The neutral point defect V(Co) in Co₂Pt₅Ni intermetallic (I4/mmm, no. 139) was studied in ML-DFT (r2SCAN), where its total magnetic moment change ΔM upon vacancy formation equals -2.839 Bohr magnetons.

The neutral point defect V(O) in O6 Si2 Ti1 (P4₃2₁2, no. 96) was studied in ML-r²SCAN+U, where its total magnetic moment change ΔM upon vacancy formation equals 0.003 Bohr magnetons.

A neutral O vacancy in BaLi2O2 (I41/amd) was studied in ML-DFT (r2SCAN), where its total magnetic moment change ΔM upon vacancy formation equals 0.001 Bohr magnetons.

The neutral point defect V(Lu) in Lu3 S1 Se2 (P3̄m1, no. 164) was studied in ML-r²SCAN+rVV10, where its total magnetic moment change ΔM upon vacancy formation equals -0.001 Bohr magnetons.

The neutral point defect V(Se) in As1 Fe1 Se4 (P2₁/c, no. 14) was studied in ML-r²SCAN+rVV10, where its total magnetic moment change ΔM upon vacancy formation equals 0.010 Bohr magnetons.

A neutral Li vacancy in LiGaSe2 (Pna21) was studied in ML-DFT (r2SCAN), where its total magnetic moment change ΔM upon vacancy formation equals 0.571 Bohr magnetons.

The neutral point defect V(Sn) in ZrSnTe₃ (zirconium tin telluride) (R3̄, no. 148) was studied in ML-r²SCAN+rVV10, where its total magnetic moment change ΔM upon vacancy formation equals -0.001 Bohr magnetons.

Within ML-r²SCAN+rVV10, the neutral point defect V(Ba) in NaBaSb (sodium barium antimonide) (P6₃/mmc, no. 194) is found to have a total magnetic moment change ΔM upon vacancy formation of 0.006 Bohr magnetons.

A neutral S vacancy in AgMg2InS4 (P2/m) was studied in ML-r²SCAN+rVV10, where its total magnetic moment change ΔM upon vacancy formation equals -0.001 Bohr magnetons.

The neutral point defect V(Pd) in Ti₃TaPd₄ intermetallic (R3̄m, no. 166) was studied in ML-DFT (r2SCAN), where its total magnetic moment change ΔM upon vacancy formation equals 0.016 Bohr magnetons.

Within ML-r²SCAN+rVV10, the neutral point defect V(Br) in Ag4 Br1 Sb1 Sr2 Te2 (P3m1, no. 156) is found to have a total magnetic moment change ΔM upon vacancy formation of 0.524 Bohr magnetons.

Within ML-DFT-PBEsol, the neutral point defect V(Au) in YAuZn₂ intermetallic (Cmcm, no. 63) is found to have a total magnetic moment change ΔM upon vacancy formation of -0.002 Bohr magnetons.

Within ML-r²SCAN+rVV10, the neutral point defect V(Na) in antifluorite disodium oxide is found to have a total magnetic moment change ΔM upon vacancy formation of 0.921 Bohr magnetons.

The neutral point defect V(O) in Ag₂CdTiO₄ (silver cadmium titanium oxide) (P4₁22, no. 91) was studied in ML-DFT (r2SCAN), where its total magnetic moment change ΔM upon vacancy formation equals 0.003 Bohr magnetons.

The neutral point defect V(Al) in Y₂AlS (yttrium aluminum sulfide) (Cmcm, no. 63) was studied in ML-DFT (r2SCAN), where its total magnetic moment change ΔM upon vacancy formation equals -0.003 Bohr magnetons.

A neutral La vacancy in La2IrSn3 (Fmmm) was studied in ML-r²SCAN+rVV10, where its total magnetic moment change ΔM upon vacancy formation equals 0.000 Bohr magnetons.

The neutral point defect V(O) in Ca₂MgO₃ (calcium magnesium oxide) (P3̄m1, no. 164) was studied in ML-DFT (r2SCAN), where its total magnetic moment change ΔM upon vacancy formation equals 0.001 Bohr magnetons.

Within ML-DFT (r2SCAN), a neutral Au vacancy in Ca4Au3As (I4/mmm) is found to have a total magnetic moment change ΔM upon vacancy formation of 0.002 Bohr magnetons.

The neutral point defect V(Se) in Sr₇In₂Se₉ (strontium indium selenide) (P312, no. 149) was studied in ML-r²SCAN+rVV10, where its total magnetic moment change ΔM upon vacancy formation equals 0.002 Bohr magnetons.

The neutral point defect V(Mg) in La₂MgP (lanthanum magnesium phosphide) (Cmcm, no. 63) was studied in ML-DFT (r2SCAN), where its total magnetic moment change ΔM upon vacancy formation equals 0.002 Bohr magnetons.

The neutral point defect V(Lu) in Lu₃I₅ (lutetium iodide) (P3̄m1, no. 164) was studied in ML-r²SCAN+rVV10, where its total magnetic moment change ΔM upon vacancy formation equals 0.307 Bohr magnetons.

The neutral point defect V(Cd) in Ag18 Cd11 H1 S39 Sb1 Sn9 (P1, no. 1) was studied in ML-DFT (r2SCAN), where its total magnetic moment change ΔM upon vacancy formation equals 0.000 Bohr magnetons.

The neutral point defect V(S) in CsLaCdS₃ (cesium lanthanum cadmium sulfide) (Cmcm, no. 63) was studied in ML-hybrid DFT (HSE06), where its total magnetic moment change ΔM upon vacancy formation equals 0.004 Bohr magnetons.

Within ML-DFT (r2SCAN), the neutral point defect Vac(C) in ZrV₂C₂ (zirconium vanadium carbide) (C2/m, no. 12) is found to have a total magnetic moment change ΔM upon vacancy formation of 0.002 Bohr magnetons.